Machine-learning estimates for real and hypothetical materials

ML-r²SCAN run on Ti4TaC4 (I4/m) finished: ΔEf = -0.88 eV/atom
ML-r²SCAN run on LaY₃Cr₈SiAu₃ (R3m, #160) finished: ΔEf = -0.21 eV/atom